A fitted model's guesses for materials that may not exist

When HgTe3Zn2 in P31, No. 144 is calculated with ML-DFT (r2SCAN), the shear modulus is 20.8 GPa.
When a Hf4InZr3(0 1 1) slab in Immm, No. 71 is calculated with ML-DFT (r2SCAN), the work function is 3.71 eV.
When Fe10Mn3Ni6Sn in Pm-3m, No. 221 is calculated with ML-DFT (r2SCAN), the estimated band gap is 0.00 eV.
When KNa6Nb3Rb2S12 in P321, No. 150 is calculated with ML-DFT (r2SCAN), the bulk modulus is 19.7 GPa.